# Estimates from a network trained on simulations for materials that may not exist

In0.5625Al0.4375As0.4375P0.5625/Ga0.875In0.125As interface grown on GaAs(001) by ML-HSE06+SOC (remark: this method failed a lab check) -> conduction band offset of In0.125Ga0.875As with respect to In0.5625Al0.4375As0.4375P0.5625 -0.39 eV